Q: What does ML-DFT (r2SCAN) give for Fe₇₅Zr₆B₁₉ glass (at.%) (remark: a learned potential made the glass; the modulus is about 15% above a fully relaxed glass's)?
A: The Young's modulus is 161 GPa.